Surrogate-model predictions

| Crystal | Theory | Remark | Work of separation [J/m²] |
|---|---|---|---|
| film of FeNi(001) (P4/mmm) on BaNiF6(10-10) (R-3m) | ML-estimated r2SCAN+rVV10 | this method failed a lab check: work of separation | 2.23 |
| film of Al(110) (Fm-3m) on Ru(0001) (P63/mmc) | ML-estimated r2SCAN+rVV10 | - | 3.76 |
| film of CuS(0001) (P63/mmc) on Ni2Ge(100) (Pnma) | ML-estimated r2SCAN+rVV10 | - | 1.81 |
| film of Lu(0001) (P63/mmc) on Na(111) (Im-3m) | ML-estimated r2SCAN+rVV10 | - | 1.11 |
| film of Y5Si3(0001) (P63/mcm) on Al(100) (Fm-3m) | ML-estimated r2SCAN+rVV10 | - | 2.3 |
| film of HfSi2(010) (Cmcm) on Mg(10-10) (P63/mmc) | ML-estimated r2SCAN+rVV10 | - | 2.19 |
| film of Nb3Sn(111) (Pm-3n) on ZnS(10-10) (P63mc) [4H polytype] | ML-estimated r2SCAN+rVV10 | this method failed a lab check: work of separation | 2.1 |
| film of Hf2Si(001) (I4/mcm) on LaSe(100) (Fm-3m) | ML-estimated r2SCAN+rVV10 | - | 1.73 |
| film of LiI(111) (Fm-3m) on Ag2BaSnSe4(010) (I222) | ML-estimated r2SCAN+rVV10 | - | 0.5 |
| film of AuSn(10-10) (P63/mmc) on CdSiAs2(110) (I-42d) | ML-estimated r2SCAN+rVV10 | this method failed a lab check: work of separation | 1.25 |
| TaSi2(11−21) covered by Be(0001) | ML-estimated r2SCAN+rVV10 | this method has passed no lab check, and failed one on pairs that react | 2.71 |
| film of TiIr3(100) (Pm-3m) on ZrPtGe(001) (Pnma) | ML-estimated r2SCAN+rVV10 | - | 4.73 |
| P63/mmc Ru(0001) on F-43m AgI(100) | ML-estimated r2SCAN+rVV10 | this method failed a lab check: work of separation | 1.62 |
| LiYF4(112) covered by NiAl(110) | ML-estimated r2SCAN+rVV10 | this method failed a lab check: a work of adhesion's change between two substrates | 0.48 |
| Sc(0001) on CaTiO3(001) (orthorhombic perovskite structure) | ML-estimated r2SCAN+rVV10 | this method failed a lab check: a work of adhesion's change between two substrates | 2.63 |
| film of Ga2Te5(100) (I4/m) on SrZnF4(112) (I41/a) | ML-estimated r2SCAN+rVV10 | - | 0.36 |